ML-DD-RSH-CAM predicts that a Mn-on-Er substitution (Mn_{Er}) in NaErS2 (No. 166) (remark: further charges may be stable; 4f levels left out) has a charge-state transition level (+1/0) referenced to the VBM of 0.49 eV.
an ML model of a dielectric-dependent hybrid + SOC gives the SrHf0.5Ge0.5O3/BaSn0.25Ge0.75O3 heterojunction, pseudomorphic on AgNbO3(001) (remark: this method failed a lab check) a band offset CBM(BaSn0.25Ge0.75O3) − CBM(SrHf0.5Ge0.5O3) of -4.04 eV.